triclinic Sc3GaO6 (P1) by ML-r2SCAN meta-GGA => electron effective mass 2.12 electron masses
SrMg2N2(0001) covered by RuAl(110) by ML-r²SCAN+rVV10 with HSE06 band edges (remark: this method failed a lab check) => electron barrier 1.78 eV